Ni-Cu-Ga compound Ni6Cu3Ga [Cm] by ML-r²SCAN -> cohesive energy 4.30 eV/atom
Cs2BeMoO4 (cesium beryllium molybdenum oxide) [F-43m] by ML-r²SCAN -> cohesive energy 4.84 eV/atom
Si7H8MnN4O3 [P-1] by ML-r2SCAN+rVV10 -> cohesive energy 4.73 eV/atom
RbCuHfTe2S [Cmcm] by ML-r²SCAN -> cohesive energy 4.16 eV/atom
Ni-Rh-Ga compound Ni2RhGa3 [P4/mmm] by ML-r²SCAN -> cohesive energy 4.34 eV/atom
MnCa2N3 [I4/mmm] by ML-r²SCAN -> cohesive energy 4.58 eV/atom
C14H14Cl2HgN2O [P-1] by ML-r2SCAN+rVV10 -> cohesive energy 4.78 eV/atom
Na4Tm4CuAgAu2 [Cm] by ML-r2SCAN+rVV10 -> cohesive energy 3.38 eV/atom
Ba2Zr7La2 [C2/m] by ML-r²SCAN -> cohesive energy 4.52 eV/atom
Zr-Fe-Pt-In compound ZrFePtIn [P4/nmm] by ML-r²SCAN -> cohesive energy 5.12 eV/atom
RbNaCdF4 (rubidium sodium cadmium fluoride) [I4mm] by ML-r²SCAN -> cohesive energy 3.63 eV/atom
Y-Mn-Co-Mo compound Y2Mn3Co3Mo2 [P6_3/mmc] by ML-r²SCAN -> cohesive energy 4.34 eV/atom